ML estimates for known or invented materials (not first-principles results)

[ML-DD-RSH-CAM] Cd₂ZnTe₂Se [Cmc2₁], N at the Te position (N_{Te}) (remark: further charges may be stable): trap level E_t − E_v (0/−1) = 0.09 eV
[ML-DFT-r2SCAN] Pd6InGe [P4/mmm]: shear modulus = 43.7 GPa
[ML-DFT-r2SCAN] amorphous Al81Ba19 oxynitride with 17% N (remark: a learned potential made the glass): static relative permittivity ε_r = 10.1
[ML-DFT-r2SCAN] Mg-In-Ti compound Mg₃InTi [Cmmm], (010) slab: electron work function = 3.65 eV